Rough figures, taken from calculations and perturbed at random

{"compound": "rutile germanium(IV) oxide", "system": "Zn_i migration, charge state +2", "method": "approximate DFT-r2SCAN", "[0 0 1] migration barrier [eV]": 0.05}
{"compound": "BN", "space_group": "F-43m", "system": "Au migration by the interstitial mechanism, zinc-blende, charge +1", "method": "approximate DFT-r2SCAN", "barrier to long-range migration in three dimensions [eV]": 4.29}
{"compound": "zircon-type hafnium(IV) silicate", "system": "N_i migration, charge state -3", "method": "approximate DFT-r2SCAN", "[0 1 0] migration barrier [eV]": 1.87}
{"compound": "zincblende zinc monosulfide", "system": "Zr_i migration, charge state +2", "method": "approximate DFT-r2SCAN", "barrier to long-range migration in three dimensions [eV]": 0.58}
{"compound": "ordered ferroelectric hafnium zirconate", "system": "P_i migration, charge state +5", "method": "approximate DFT-HSE06", "remark": "r2SCAN's barrier changed by -0.33 eV from the smaller supercell to the larger, so it may not be converged in the cell's size", "[1 0 0] migration barrier [eV]": 1.83}
{"compound": "Ge", "space_group": "Fd-3m", "system": "Pt migration by the interstitial mechanism, diamond-cubic, charge 0", "method": "approximate DFT-r2SCAN", "barrier to long-range migration in three dimensions [eV]": 0}
{"compound": "wurtzite beryllium monoxide", "system": "S_i migration, charge state -2", "method": "approximate DFT-r2SCAN", "barrier to long-range migration in three dimensions [eV]": 3.73}
{"compound": "ZrSiO4", "space_group": "I41/amd", "system": "Ta migration by the interstitial mechanism, zircon-type, charge +2, unpaired electrons: 1", "method": "approximate DFT-r2SCAN", "[0 0 1] migration barrier [eV]": 0.66}
{"compound": "magnesium monoxide", "system": "Ni_i migration, charge state 0", "method": "approximate DFT-r2SCAN", "barrier to long-range migration in three dimensions [eV]": 0.96}
{"compound": "bulk 2H-tungsten(IV) sulfide", "system": "Au_i migration, charge state +1", "method": "approximate DFT-r2SCAN", "remark": "r2SCAN's barrier changed by -0.10 eV from the smaller supercell to the larger, so it may not be converged in the cell's size", "migration barrier in the (0 0 1) plane [eV]": 0.6}
{"compound": "InGaZnO4", "space_group": "P2/m", "system": "Ta migration by the interstitial mechanism, ordered crystalline, charge +5", "method": "approximate DFT-HSE06", "remark": "The r2SCAN search in the smaller supercell gave a path whose top lies 0.4 eV above this path's highest saddle in that same cell; In r2SCAN a form with the displaced host atom further from the guest, or the host further rearranged, lies up to 1.2 eV below the lowest compact form", "[0 1 0] migration barrier [eV]": 1.35}
{"compound": "SnO2", "space_group": "P42/mnm", "system": "Nb migration by the vacancy mechanism, rutile, on Sn's site, paired with a vacancy of Sn, charge -3", "method": "approximate DFT-HSE06", "[0 0 1] migration barrier [eV]": 3.59}
{"compound": "C", "space_group": "Fd-3m", "system": "Cr migration by the interstitial mechanism, diamond-cubic, charge 0", "method": "approximate DFT-r2SCAN", "remark": "At the highest saddle the closed shell isn't the lowest electronic state", "barrier to long-range migration in three dimensions [eV]": 2.74}
{"compound": "zincblende boron monoarsenide", "system": "Ni_i migration, charge state 0", "method": "approximate DFT-HSE06", "barrier to long-range migration in three dimensions [eV]": 0.96}
{"compound": "YOF", "space_group": "R-3m", "system": "Sn migration by the vacancy mechanism, rhombohedral, on Y's site, paired with a vacancy of Y, charge -2", "method": "approximate DFT-r2SCAN", "migration barrier in the (0 0 1) plane [eV]": 2.8}
{"compound": "TiC", "space_group": "Fm-3m", "system": "N migration by the interstitial mechanism, rock-salt", "method": "approximate DFT-r2SCAN", "barrier to long-range migration in three dimensions [eV]": 3.05}
{"compound": "zinc telluride", "system": "Si_i migration, charge state 0", "method": "approximate DFT-HSE06", "barrier to long-range migration in three dimensions [eV]": 0.88}
{"compound": "Ga2O3", "space_group": "C2/m", "system": "Al migration by the vacancy mechanism, β-phase, on Ga's site, paired with a vacancy of Ga, charge -3", "method": "approximate DFT-r2SCAN", "remark": "r2SCAN's barrier changed by -0.31 eV from the smaller supercell to the larger, so it may not be converged in the cell's size", "[0 1 0] migration barrier [eV]": 2.37}
{"compound": "monoclinic hafnium(IV) oxide", "system": "Ti_i migration, charge state +2", "method": "approximate DFT-r2SCAN", "remark": "If the spin changes on the way, to 2 unpaired electrons, the barrier in r2SCAN could be as low as 2.66 eV; If the spin changes on the way, to 2 unpaired electrons, the barrier in HSE06 could be as low as 2.61 eV", "[1 0 1] migration barrier [eV]": 2.76}
{"compound": "AlN", "space_group": "P63mc", "system": "Cr migration by the interstitial mechanism, wurtzite, charge +3, unpaired electrons: 3", "method": "approximate DFT-r2SCAN", "migration barrier in the (0 0 1) plane [eV]": 2.17}
{"compound": "wolfram", "system": "He_i migration", "method": "approximate DFT-r2SCAN", "barrier to long-range migration in three dimensions [eV]": 0.03}
{"compound": "fluorite-type cobalt disilicide", "system": "diffusion of the Cu_Co-v_Co complex", "method": "approximate DFT-r2SCAN", "barrier to long-range migration in three dimensions [eV]": 2.65}
{"compound": "β-trisilicon tetranitride", "system": "Mn_i migration, charge state 0, unpaired electrons: 3", "method": "approximate DFT-r2SCAN", "[0 0 1] migration barrier [eV]": 0.43}
{"compound": "bixbyite diindium trioxide", "system": "Be_i migration, charge state +2", "method": "approximate DFT-HSE06", "barrier to long-range migration in three dimensions [eV]": 1.72}
{"compound": "Ti", "space_group": "P63/mmc", "system": "O migration by the interstitial mechanism, hcp", "method": "approximate DFT-r2SCAN", "barrier to long-range migration in three dimensions [eV]": 2.44}
{"compound": "gallium monophosphide", "system": "Sb_i migration, charge state -1", "method": "approximate DFT-r2SCAN", "barrier to long-range migration in three dimensions [eV]": 1.75}
{"compound": "Al2O3", "space_group": "C2/m", "system": "Y migration by the vacancy mechanism, θ-phase, on Al's site, paired with a vacancy of Al, charge -3", "method": "approximate DFT-r2SCAN", "[0 1 0] migration barrier [eV]": 2.88}
{"compound": "bixbyite yttrium sesquioxide", "system": "Pd_i migration, charge state 0", "method": "approximate DFT-r2SCAN", "barrier to long-range migration in three dimensions [eV]": 0.35}
{"compound": "orthorhombic disilicon dinitride oxide", "system": "Ta_i migration, charge state +2, unpaired electrons: 3", "method": "approximate DFT-r2SCAN", "[0 0 1] migration barrier [eV]": 0.8}
{"compound": "SiO2", "space_group": "P3221", "system": "P migration by the interstitial mechanism, α-quartz, charge +1", "method": "approximate DFT-r2SCAN", "remark": "The lowest form's or the saddle's largest moves, in the smaller cell and then in HSE06, add up to over 0.8 Å, so HSE06's value is less sure", "[0 0 1] migration barrier [eV]": 0.74}
{"compound": "ZrO2", "space_group": "P21/c", "system": "Mn migration by the interstitial mechanism, monoclinic, charge +3, unpaired electrons: 4", "method": "approximate DFT-HSE06", "[1 0 1] migration barrier [eV]": 2.69}
{"compound": "La2O3", "space_group": "P-3m1", "system": "H migration by the interstitial mechanism, hexagonal, charge +1", "method": "approximate DFT-HSE06", "migration barrier in the (0 0 1) plane [eV]": 0.48}